Machine-learning estimates, not calculations

Pr2O2Se(0001) on top of GdGaO3(110)
functional: ML-r2SCAN+rVV10
work of separation: 1.47 J/m²

P6/mmm TaB2(10-11) on Pm-3m K3AuO(100)
functional: ML-r2SCAN+rVV10
remark: this method failed a lab check: work of separation
work of separation: 0.77 J/m²

Ir(111) on top of Ta2GaC(0001)
functional: ML-r2SCAN+rVV10
work of separation: 6.49 J/m²

Cs2P3(111) on top of BaMg2P2(10-11)
functional: ML-r2SCAN+rVV10
work of separation: 0.36 J/m²

K(100) on top of hexagonal GaN(10-10)
functional: ML-r2SCAN+rVV10
remark: this method failed a lab check: work of separation
work of separation: 0.92 J/m²

P213 RhSi(100) on Fddd TiSi2(111)
functional: ML-r2SCAN+rVV10
work of separation: 2.52 J/m²

I4/mmm HfH2(101) on P-421c Pd4S(100)
functional: ML-r2SCAN+rVV10
work of separation: 3.42 J/m²

Cu(111)/Bi2O3(−101) stack
functional: ML-r2SCAN+rVV10
remark: this method failed a lab check: a work of adhesion's change between two substrates
work of separation: 0.87 J/m²